Rough figures, taken from calculations and perturbed at random

MgO [Fm-3m], interstitial H atoms [-1], rock-salt | approximate r2SCAN | long-range migration barrier (in all three dimensions): 0.55 eV
SnO [P4/nmm], boron migration by the interstitial mechanism, tetragonal, charge +1 | approximate r2SCAN (remark: r2SCAN's barrier changed by +0.57 eV from the smaller supercell to the larger, so it may not be converged in the cell's size) | migration barrier (within the (0 0 1) plane): 1.27 eV